Machine-learning estimates, not calculations

antiferrodistortive strontium titanium oxide, C–C defect pair (C(i)–C(Sr)) by ML-predicted HSE06 => Eb (neutral defects, positive if bound) 3.06 eV
diamond-cubic germanium in Fd-3m, O–In defect pair (O(Ge)–In(Ge)) by ML-estimated HSE06 => Eb (In(Ge)′ + O(Ge)•• ⇌ (In(Ge)–O(Ge))•, positive if bound) 1.64 eV
BN in F-43m, C on B's site next to Sn on B's site by estimated HSE06 => Eb (C(B)′ + Sn(B)′ ⇌ (C(B)–Sn(B))′′, positive if bound) 1.54 eV
diamond cubic elemental silicon in Fd-3m, Mn–F defect pair (Mn(i)–F(Si)) by ML-predicted HSE06 => Eb (EF at the VBM, positive if bound) 0.43 eV
wurtzite gallium mononitride, Cr–vacancy defect pair (Cr(i)–V(N)) by ML-estimated HSE06 (remark: shallow levels aren't counted) => (+/0) donor level above the valence band 2.51 eV
β-gallia in C2/m, P(i) diffusion, charge state -1 by surrogate r2SCAN => migration barrier 0.99 eV
monoclinic zirconium oxide in P21/c, Al(i) diffusion, charge state +3 by estimated r2SCAN => migration barrier 2.25 eV
alpha-quartz silicon(IV) oxide in P3221, complex of interstitial vanadium and a P-for-Si substitution by ML-estimated HSE06 => Eb (P(Si)• + vanadium(i)× ⇌ (P(Si)–vanadium(i))•, positive if bound) 1.28 eV
rutile tin(IV) oxide in P42/mnm, Ti–Hf defect pair (Ti(Sn)–Hf(Sn)) by ML-predicted HSE06 => Eb (Hf(Sn)× + Ti(Sn)× ⇌ (Hf(Sn)–Ti(Sn))×, positive if bound) 0.14 eV
HfZrO4 in Pc, Mg on Zr's site next to Mg on Zr's site, an ordered alloy by ML-estimated HSE06 => Eb (Mg(Zr)′′ + Mg(Zr)× ⇌ (Mg(Zr)–Mg(Zr))′′, positive if bound) 1.04 eV
magnesium monoxide in Fm-3m, Li–Be defect pair (Li(i)–Be(Mg)) by ML-estimated HSE06 (remark: shallow levels aren't counted) => (+/0) donor level above the valence band 5.64 eV
4H-SiC in P63mc, Mg on C's site next to P on C's site by estimated HSE06 => Eb (EF at the CBM, positive if bound) 0.7 eV
α-aluminium oxide in R-3c, N–F defect pair (N(i)–F(O)) by ML-predicted HSE06 => Eb (F(O)′ + N(i)′ ⇌ (F(O)–N(i))′′, positive if bound) 1.32 eV
polar orthorhombic hafnium dioxide in Pca21, N–Lu defect pair (N(O)–Lu(Hf)) by ML-HSE06 => Eb (Lu(Hf)′ + N(O)•• ⇌ (Lu(Hf)–N(O))•, positive if bound) 0.5 eV
indium gallium zinc oxide in P2/m, Sc–Ga defect pair (Sc(Ga)–Ga(Zn)), ordered mixed crystal by ML-estimated HSE06 => Eb (neutral defects, positive if bound) 0.04 eV
cubic BAs in F-43m, interstitial F next to interstitial O by estimated HSE06 (remark: shallow levels aren't counted) => (+/−) transition level above the valence band 0.5 eV
rhombohedral lanthanum aluminum oxide in R-3c, P–Cl defect pair (P(La)–Cl(O)) by ML-HSE06 => Eb (EF at midgap, positive if bound) 0.51 eV
wurtzite beryllium monoxide in P63mc, H–Cl defect pair (H(i)–Cl(O)) by surrogate HSE06 => Eb (EF at midgap, positive if bound) 0.05 eV
HfSiO4 in I41/amd, C on Hf's site next to Zr on Si's site by ML-predicted HSE06 => Eb (C(Hf)′′′′ + Zr(Si)′′ ⇌ (C(Hf)–Zr(Si))′′′′′′, positive if bound) 1.34 eV
C in Fd-3m, Be on C's site next to interstitial F by ML-HSE06 => Eb (EF at the CBM, positive if bound) -1.86 eV
2H-tungsten(IV) selenide, P–Ge defect pair (P(Se)–Ge(W)) by estimated HSE06 (remark: shallow levels aren't counted) => (0/−) acceptor level below the conduction band 1.23 eV
w-aluminium nitride, Cr–vacancy defect pair (Cr(i)–V(N)) by estimated HSE06 (remark: shallow levels aren't counted) => (3+/2+) triple donor level above the valence band 1.05 eV
Y3Al5O12 in Ia-3d, Ru migration by the interstitial mechanism, garnet, charge +1 by surrogate r2SCAN => migration barrier 1.04 eV
TaC in Fm-3m, vanadium migration by the vacancy mechanism, rock-salt, on C's site, paired with a vacancy of C by estimated r2SCAN => migration barrier 4.09 eV
beta-Si3N4 in P63/m, Zn on Si's site next to interstitial C by estimated HSE06 (remark: shallow levels aren't counted) => (2+/+) double donor level above the valence band 0.06 eV
TiO2 in P42/mnm, Mo migration by the interstitial mechanism, rutile, charge +6 by ML-estimated r2SCAN => migration barrier 1.24 eV
Si2N2O in Cmc21, Be on Si's site next to In on Si's site by ML-predicted HSE06 => Eb (EF at the CBM, positive if bound) -1.35 eV
bcc molybdenum in Im-3m, diffusion of the P(Mo)-V(Mo) complex by estimated r2SCAN => migration barrier 1.49 eV
bixbyite indium sesquioxide, Ti–Be defect pair (Ti(In)–Be(In)) by ML-HSE06 => Eb (Be(In)• + Ti(In)• ⇌ (Be(In)–Ti(In))••, positive if bound) -0.02 eV
alpha-SnO in P4/nmm, In on Sn's site next to Ti on Sn's site by estimated HSE06 => Eb (EF at the CBM, positive if bound) -0.01 eV
zinc-blende SiGe, Pt–Ni defect pair (Pt(Si)–Ni(Si)), ordered mixed crystal by estimated HSE06 (remark: shallow levels aren't counted) => (0/−) acceptor level above the valence band 0.46 eV
ceria (cerium(IV) oxide) in Fm-3m, Ni–Ga defect pair (Ni(Ce)–Ga(Ce)) by ML-predicted HSE06 (remark: shallow levels aren't counted) => (2+/+) double donor level above the valence band 0.43 eV